LaPd2Si2 (space group I4/mmm) by ML-PBEsol+SOC -> electron-phonon resistivity at 300 K 19.4 μΩ-cm
Y₂In₅Sn (space group Pbam, #55) by ML-r2SCAN -> electron-phonon resistivity at 300 K 17.8 μΩ-cm
Sn₉Te₉Se₂ (space group R3̄m, #166) by ML-PBEsol -> electron-phonon resistivity at 300 K 105 μΩ-cm
ZrRh₈O₃ (space group P4/m, #83) by ML-r2SCAN -> electron-phonon resistivity at 300 K 30.1 μΩ-cm
AuAs₂Te₂ (space group R3̄m, #166) by ML-r2SCAN -> electron-phonon resistivity at 300 K 28.8 μΩ-cm
Zr2AlC (space group P63/mmc) by ML-r2SCAN -> electron-phonon resistivity at 300 K 19.1 μΩ-cm
Ta2Rh2In (space group I4/mmm) by ML-PBEsol+SOC -> electron-phonon resistivity at 300 K 33.5 μΩ-cm
CoIr₆Zn (space group C2/m, #12) by ML-r2SCAN -> electron-phonon resistivity at 300 K 38.8 μΩ-cm
LiBa₂Rh (space group R3m, #160) by ML-PBEsol -> electron-phonon resistivity at 300 K 45.3 μΩ-cm
Mg₂PdGa (space group Fm3̄m, #225) by ML-r2SCAN -> electron-phonon resistivity at 300 K 8.4 μΩ-cm
La₃Ti₁₃As₃N₃O₁₆ (space group Fdd2, #43) by ML-PBEsol -> electron-phonon resistivity at 300 K 89 μΩ-cm
MgCuP (space group Pnma, #62) by ML-r2SCAN -> electron-phonon resistivity at 300 K 54 μΩ-cm
LaPdAl4 (space group Cmcm) by ML-r2SCAN -> electron-phonon resistivity at 300 K 26.2 μΩ-cm
Zr₈O₃C₂ (space group C2/m, #12) by ML-r2SCAN -> electron-phonon resistivity at 300 K 87 μΩ-cm
SrCuSn (space group P213) by ML-r2SCAN -> electron-phonon resistivity at 300 K 50 μΩ-cm
LiCa₂Zn (space group Fm3̄m, #225) by ML-r2SCAN -> electron-phonon resistivity at 300 K 20.0 μΩ-cm